the interface of In0.1875Al0.125Ga0.6875N with MgZnO (37.5% Mg), coherently strained to (0001)-oriented ZnO was studied in ML-HSE06 + SOC (remark: this method failed a lab check), where its CBO (Mg0.375Zn0.625O − In0.1875Al0.125Ga0.6875N) equals 0.52 eV.
Within ML-HSE06 + SOC, the interface of InAsP (93.75% P) with In0.1875Al0.8125As0.375Sb0.625, coherently strained to (001)-oriented GaSb (remark: this method failed a lab check) is found to have a CBO (In0.1875Al0.8125As0.375Sb0.625 − InAs0.0625P0.9375) of 0.86 eV.
Within ML-HSE06 + SOC, the interface of In0.1875Al0.125Ga0.6875As with InGaAs (12.5% In), coherently strained to (001)-oriented Zn0.875Cd0.125Se (remark: this method failed a lab check) is found to have a CBO (In0.125Ga0.875As − In0.1875Al0.125Ga0.6875As) of -0.08 eV.
Within ML-HSE06 + SOC, In0.5Al0.0625Ga0.4375As/InP on InSb(001) (remark: this method failed a lab check) is found to have a CBO (InP − In0.5Al0.0625Ga0.4375As) of 0.35 eV.
Within ML-HSE06 + SOC, the interface of GaPSb (68.75% Sb) with Si, coherently strained to (001)-oriented Si0.5Ge0.5 (remark: this method failed a lab check) is found to have a CBO (Si − GaP0.3125Sb0.6875) of -0.59 eV.
InAs/In0.0625Ga0.9375Sb on InAs0.5625P0.4375(001) was studied in ML-HSE06 + SOC (remark: this method failed a lab check), where its CBO (In0.0625Ga0.9375Sb − InAs) equals 0.94 eV.
In0.5Ga0.5P/In0.75Ga0.25As0.0625P0.9375 on InP(001) was studied in ML-HSE06 + SOC (remark: this method failed a lab check), where its CBO (In0.75Ga0.25As0.0625P0.9375 − In0.5Ga0.5P) equals -0.17 eV.
Within ML-HSE06 + SOC, the interface of InAsP (31.25% P) with In0.8125Al0.0625Ga0.125As, coherently strained to (001)-oriented AlAs0.5625Sb0.4375 (remark: this method failed a lab check) is found to have a CBO (In0.8125Al0.0625Ga0.125As − InAs0.6875P0.3125) of -0.05 eV.